Surrogate-model predictions

At the ML-estimated r2SCAN level, hydrogen migration by the interstitial mechanism in TiO2 (P42/mnm) (rutile, charge -1) shows a migration enthalpy of 0.85 eV. According to ML-predicted HSE06, one Li atom in place of a host Si atom directly beside the Al_Si substitutional defect in low quartz (SiO2) has a binding energy associated with Al_Si(-1) + Li_Si(-3) → Al_Si–Li_Si(-4) of -2.41 eV. At the ML-HSE06 level, boron substituting for silicon next to a chlorine interstitial in silicon shows a binding energy (positive if they attract) (Fermi level at the valence band's top) of 0.77 eV. At the surrogate HSE06 level, a vacant Hf site beside N on the O site in monoclinic HfO2 (P21/c) (remark: shallow levels aren't counted) shows a +3/+1 transition level relative to the CBM (downward) of 3.76 eV. At the estimated r2SCAN level, Se migration by the interstitial mechanism in GaSb (F-43m) (zinc-blende, charge 0) shows a rate-limiting migration barrier of 0.8 eV. According to surrogate r2SCAN, Ta interstitial carrying total charge +5 in La2O3 (P-3m1) (hexagonal) has a migration barrier of 1.97 eV. According to ML-estimated HSE06, a vacancy on the Al site beside Fe on the Al site in wurtzite AlN (remark: shallow levels aren't counted) has a transition level above valence band (-1/-2) of 2.38 eV. At the ML-HSE06 level, the +1 state of Pt_int in Cu2O (cuprite) shows a rate-limiting migration barrier of 0.88 eV. At the estimated r2SCAN level, the -1 state of As on the O site paired with a O vacancy in MgO (Fm-3m) (rock-salt) shows an activation energy for migration of 4.69 eV. At the surrogate HSE06 level, a complex of beryllium substituting for carbon and a Cr_i interstitial in diamond shows a Fermi-level-dependent binding energy at the valence band's top of 4.13 eV. According to ML-HSE06, migration of interstitial Mn in Si3N4 (P63/m) (β-phase, charge +3) has a rate-limiting migration barrier of 0.27 eV. At the surrogate HSE06 level, a complex of S at an O site and a Te_O substitution in θ-Al2O3 (remark: shallow levels aren't counted) shows a transition level below conduction band (+3/+2) of 5.82 eV. According to ML-estimated HSE06, a nearest-neighbor pair of a N_O substitution and an Ag_Sn substitution in rutile SnO2 has a binding energy (positive if they attract) (between neutral defects) of 2.32 eV. According to estimated HSE06, the nearest-neighbour configuration of substitutional Al on the W site and Si at a site normally held by Se in bulk 2H-WSe2 (remark: shallow levels aren't counted) has a transition level for 0/-1 relative to the VBM of 0.54 eV. At the ML-estimated HSE06 level, a single H interstitial and the P_Be substitutional defect side by side in α-BeO (remark: shallow levels aren't counted) shows a (+4/+2) level measured from the valence band maximum of 2.01 eV. According to estimated HSE06, interstitial Ga next to interstitial vanadium (V, which isn't a vacancy) in wurtzite GaN (P63mc) has a complex binding energy (Ga_i^••• + vanadium_i^•• ⇌ (Ga_i-vanadium_i)^•••••, isolated defects minus complex) of -1.67 eV. According to ML-predicted HSE06, W replacing a Zr atom beside Al replacing a Zr atom in monoclinic ZrO2 has a pair binding energy at total charge +2 of 0.36 eV. According to ML-predicted HSE06, the Be_Hf-Y_Hf pair in HfZrO4 (Pc) (an ordered alloy) (remark: shallow levels aren't counted) has a transition level for +1/0 relative to the VBM of 0.79 eV. According to estimated HSE06, interstitial Cr beside an extra, interstitial C atom in fluorite CeO2 has a pair binding energy at total charge +1 of 1.3 eV. According to estimated HSE06, the arsenic vacancy beside rhenium at a gallium site in zinc-blende GaAs (F-43m) has a pair binding energy at total charge -2 of 0.96 eV. At the ML-HSE06 level, iron at a molybdenum site beside calcium replacing a molybdenum atom in bulk 2H-MoS2 shows a binding energy with pair and constituents neutral of 0.29 eV. According to surrogate HSE06, the nearest-neighbour configuration of Zn substituting for Ga and one F atom in an interstitial position in beta-Ga2O3 (remark: shallow levels aren't counted) has a ε(-1/-2) referenced to the valence band edge of 1.9 eV. According to surrogate HSE06, a complex of a single Ga atom replacing Si and a single H interstitial at nearest-neighbour separation in β-SiC has a binding energy at E_F = mid-gap of 1.15 eV. At the estimated r2SCAN level, interstitial P atoms with charge +1 in CdTe (zinc-blende) shows a long-range migration barrier of 0.68 eV.